ML-r2SCAN gives the (100) surface of C6H24Br2N4O2 in P21/c a surface energy of 0.13 J/m².
ML-r2SCAN predicts that Ag1 Au2 Cu1 Sc4 in R3̄m has a formation energy of -0.58 eV per atom.
ML-r2SCAN gives Hf5Si3 on InAlP2(110) an interface energy of 0.43 J/m².
ML-r2SCAN with HSE06 band edges gives NbGe₂ on β-Ga₂O₃(001) (remark: this method failed a lab check) an electron barrier of 0.57 eV.